Estimated by a model fitted to DFT

At the surrogate HSE06 level, Be substituting for Si with a single Si vacancy as its nearest neighbour in alpha-quartz SiO2 shows an equilibrium binding energy at mid-gap of 1.24 eV.

At the ML-estimated r2SCAN level, Be in interstitial configuration in charge state 0 in SiC (F-43m) (3C) shows a migration energy of 2.24 eV.

At the ML-HSE06 level, the interstitial Ru atom with charge +1 in Cu2O (cuprite) shows a migration barrier of 0.89 eV.

At the surrogate HSE06 level, a nearest-neighbor pair of Ba at a La site and a B atom occupying an Al site in rhombohedral LaAlO3 (R-3c) shows a binding energy (positive if they attract) (B_Al(+1) + Ba_La(0) → B_Al–Ba_La(+1)) of 0.76 eV.

At the estimated HSE06 level, Si substituting for In adjacent to a single Ba atom replacing In in zinc-blende InP shows a binding energy for Ba_In(-1) + Si_In(+1) → Ba_In–Si_In(0) of 0.62 eV.

According to ML-estimated HSE06, the nearest-neighbour configuration of the Sb-on-Al substitution and Ti at a site normally held by Al in wurtzite AlN has a neutral binding energy of 0.6 eV.

According to estimated HSE06, a single Li atom replacing Hf as a nearest neighbour of a single Ca atom replacing Hf in HfO2 (Pca21) has a binding energy of the -5 complex of -0.79 eV.

According to estimated HSE06, the Y_Si-O_i complex in β-Si3N4 has a binding energy (positive if they attract) (Y_Si(+1) + O_i(0) → Y_Si–O_i(+1)) of 1.39 eV.